Estimates, from a fitted model

entry: TiGa2 | ML-estimated isotropic shear modulus | 70 GPa

# ML-estimated shear modulus G of Zr2InPd: 47 GPa

Cs2SF8 (RT): ML-estimated shear modulus = 4.8 GPa

As discussed, the ML-estimated modulus of rigidity of LiMn1.7Co0.3O4 is 54 GPa.

Mg1.9Si0.44Sn0.55Bi0.01Pd0.1 shows an ML-estimated polycrystalline shear modulus of around 33.1 GPa.